Surrogate-model predictions for materials that may not exist (not simulated directly).

Calculations on ScFe2SiP (I4mm) with ML-r²SCAN yield a Poisson coefficient of 0.23.
With ML-r²SCAN, we obtain for LaTe2Al (P63/mmc) a plasmonic quality factor −ε1/ε2 at 633 nm of 0.0.